Surrogate-model predictions

monoclinic HfO₂ (space group P2₁/c), Li_{Hf}–Zr_{Hf} complex; surrogate HSE06 hybrid DFT; pairing energy (positive if bound) for Li_{Hf}× + Zr_{Hf}× → (Li_{Hf}-Zr_{Hf})× 0.06 eV
Ga₂O₃ (space group C2/m), Fe diffusing interstitially, β-phase, net charge 0; ML-r2SCAN meta-GGA; migration barrier 0.13 eV